Properties predicted by machine learning (not calculations)

Calculations on a substitutional Zn impurity at the Zr site (Zn(Zr)) in pyrochlore lanthanum zirconate (at the defect's most favorable μ limit) with ML-r2SCAN with HSE06 band edges (remark: further charges may be stable) yield a formation energy with Fermi level in mid gap of 0.38 eV.
With ML-r2SCAN with HSE06 band edges, we obtain for the Y3Si5–GaN (000-1) interface (remark: this method failed a lab check) an electron barrier of 0.06 eV.
Calculations on the (001) face of SrBi2S2(P2S7)2 (space group No. 14) (from the bulk band edges) with ML-HSE06 yield an ionization energy of 6.59 eV.
With ML-r2SCAN+rVV10, we obtain for Fm-3m BaF2(111) on P63/mmc MoTe2(0001) (remark: this method failed a lab check) a work of separation of 0.27 J/m².
Calculations on CsZn2(HPO4)(PO4) (space group No. 2) with ML-HSE06 yield an estimated band gap of 6.07 eV.
Calculations on tetragonal Ba2HfS4 (110) with a hexagonal WS2 (0001) overlayer with ML-r2SCAN+rVV10 (remark: this method failed a lab check) yield a work of separation of 0.24 J/m².
With ML-r2SCAN, we obtain for Mn2Te2MoAu5 (space group No. 123) a bulk modulus of 73 GPa.
Calculations on Cs2NbGaW3O13 (space group No. 5) with ML-HSE06, on the structure from r2SCAN+U yield an electronic permittivity of 3.84.